TiW on amorphous Al2O3 with 7 O/nm² between them
functional: ML-r2SCAN
remark: a learned potential made the glass; this method failed a lab check
Φ_m,eff: 4.12 eV

a-ZrO₂/largely disordered CdPt interface, interfacial oxygen 4.5 nm⁻²
functional: ML-r2SCAN
remark: a learned potential made the glass; this method failed a lab check
Φ_m,eff: 5.32 eV

a-ZrO₂/Ni₃Pb interface
functional: ML-r2SCAN
remark: a learned potential made the glass; this method failed a lab check
Φ_m,eff: 4.22 eV

a-ZrO₂/crystalline NbPd interface
functional: ML-r2SCAN
remark: a learned potential made the glass; this method failed a lab check
Φ_m,eff: 3.94 eV

a-Al₂O₃/Ni₃Pt interface
functional: ML-r2SCAN
remark: a learned potential made the glass; this method failed a lab check
Φ_m,eff: 4.69 eV

crystalline ZrOsC2 on amorphous Al2O3
functional: ML-r2SCAN
remark: a learned potential made the glass; this method failed a lab check
Φ_m,eff: 4.09 eV

a-HfO₂/largely disordered HfV interface
functional: ML-r2SCAN
remark: a learned potential made the glass; this method failed a lab check
Φ_m,eff: 3.56 eV

crystalline AgHf on amorphous HfO2 with 2 O/nm² between them
functional: ML-r2SCAN
remark: a learned potential made the glass; this method failed a lab check
Φ_m,eff: 3.59 eV

a-ZrO₂/Hf₃Cr interface, interfacial oxygen 4.5 nm⁻²
functional: ML-r2SCAN
remark: a learned potential made the glass; this method failed a lab check
Φ_m,eff: 3.57 eV

a-HfO₂/CuTa interface
functional: ML-r2SCAN
remark: a learned potential made the glass; this method failed a lab check
Φ_m,eff: 3.87 eV

a-ZrO₂/largely disordered Sc₃Ni interface
functional: ML-r2SCAN
remark: a learned potential made the glass; this method failed a lab check
Φ_m,eff: 3.53 eV

a-Al₂O₃/crystalline Ta₃WN₄ interface, interfacial oxygen 2 nm⁻²
functional: ML-r2SCAN
remark: a learned potential made the glass; this method failed a lab check
Φ_m,eff: 5.53 eV